Values estimated by a neural network:

ML-r2SCAN run on TiAgAuIn (P-31m) finished: spectral reflectance R(λ) at 650 nm = 47.6 %